Estimated by a model fitted to DFT

With ML-estimated r2SCAN+rVV10, we obtain for NiFe2O4 (100) [spinel (110)] covered by Ni2Si (101) (remark: this method failed a lab check: work of separation) a work of separation (WoS) of 2.2 J/m^2.

Calculations on MoGe2 (001) covered by LaMg2 (111) with ML-estimated r2SCAN+rVV10 yield a work of separation (WoS) of 2.85 J/m^2.